Task: estimate the ML-r2SCAN result for Ag3Pt on top of a-HfO2, with 7 O/nm² at the interface (remark: a learned potential made the glass; this method failed a lab check).
Answer: Φm,eff 6.15 eV

Task: estimate the ML-r2SCAN result for TiRu4PtW2 (P4/mmm, #123).
Answer: B0 299 GPa

Q: What does ML-r2SCAN give for the (10-10) surface of TaTi (P63/mmc)?
A: The E_vac − EF is 3.89 eV.

Q: What does ML-r2SCAN+rVV10 give for the (01-15) surface of Rb3LaCl6 (R-3)?
A: The surface energy γ is 0.24 J/m^2.